Task: estimate the ML-DFT (r2SCAN) result for monoclinic NaO₃ (space group #14).
Answer: electron band mass 13 m0